These calculated values have been blurred a little, so none is exact

approximate HSE06 predicts that a complex of In-site Sn and In-site Hf in IGZO in No. 10 (an ordered alloy) has a binding energy of the complex for (Hf<sub>In</sub>–Sn<sub>In</sub>)[2+] from Hf<sub>In</sub>[+] + Sn<sub>In</sub>[+] (positive if bound) of 0.18 eV.
approximate HSE06 predicts that Ta on Hf's site next to interstitial H in HfZrO4 in Pc (an ordered alloy) (remark: some electrons of Ta_Hf–H_i(-3) may be the host's own; some electrons of Ta_Hf–H_i(-5) may be the host's own; Ta_Hf–H_i(-5) may not be converged) has a (3-/5-) CTL above the VBM of 5.63 eV.
approximate HSE06 gives a complex of H in an interstitial position and a Zn vacancy in zinc telluride in No. 216 a binding energy of the complex for Fermi energy at mid-gap (positive if bound) of 2.01 eV.
approximate HSE06 gives Zr-site Y in zircon-type ZrSiO<sub>4</sub> a (0/-) CTL above the VBM of -0.08 eV.
approximate HSE06 predicts that a complex of a N vacancy and Si-site Al in disilicon dinitride oxide in No. 36 (remark: Al_Si–v_N(+2) can rearrange into a lower defect; Al_Si–v_N can rearrange into a lower defect; v_N(+3) can rearrange into a lower defect; v_N can rearrange into a lower defect) has a binding energy of the complex for Fermi energy at the valence band edge (positive if bound) of 2.01 eV.
approximate HSE06 gives a complex of Si-site Sc and Si-site Be in 4H-silicon carbide in No. 186 (remark: Be_Si–Sc_Si can rearrange into a lower defect) a (0/-) CTL above the VBM of 0.39 eV.
approximate r2SCAN predicts that interstitial Mn (Mn<sub>i</sub>) diffusion in lithium tantalate in No. 161 (rhombohedral, 3+ charge state, unpaired electrons: 4) has a (0 0 1) in-plane migration barrier of 1.39 eV.
approximate HSE06 gives H in an interstitial position in alpha-stannous oxide in No. 129 (remark: at or just beyond a band edge in HSE06) a (+/-) CTL above the VBM of 0.3 eV.